ML-DFT-r2SCAN gives Cd2NiO4Zn in C2/c, monoclinic a static dielectric constant of 18.8. ML-DFT-r2SCAN predicts that As2RbRu2V8W in I-4m2, tetragonal has a phonon-limited resistivity at 300 K of 52 μΩ cm. ML-r2SCAN+rVV10 predicts that R-3c InF3(01-12) with a Pnma SnS(100) overlayer (remark: this method failed a lab check) has a work of separation of 0.33 J/m². ML-DFT-r2SCAN gives FKO3W in P2_1/m, monoclinic a formation energy of -2.57 eV per atom. ML-RPBE predicts that the (1 0 0) facet of Bi5La6Sb in C2/m, monoclinic has an adsorption energy of H by RPBE of 0.57 eV. ML-r2SCAN+rVV10 with HSE06 band edges predicts that the Td-MoTe2–monolayer Bi2Te3 interface (remark: this method failed a lab check) has an electron barrier of -0.20 eV. ML-DFT-HSE06 gives K3Se2Tl in I-42d, tetragonal an estimated band gap of 2.52 eV. ML-DFT-r2SCAN predicts that the (11-22) surface of CaSi2 in P6/mmm has a work function of 3.71 eV. ML-DFT-r2SCAN predicts that BiMoZn in Imm2, orthorhombic has an estimated band gap of 0.00 eV. ML-DFT-r2SCAN gives Al3Ti7 in P-1, triclinic a formation energy of -0.28 eV per atom. ML-DFT-r2SCAN predicts that crystalline Zr deposited on Al2O3, interfacial oxygen 2 nm⁻² (remark: a learned potential made the glass; this method failed a lab check) has an effective work function of 3.59 eV. ML-HSE06 + SOC predicts that SiGe (56.25% Ge)/SiGe (75% Ge), strained to Si0.5Sn0.5 (001) (remark: this method failed a lab check) has an electron barrier from the first layer into the second of 0.15 eV.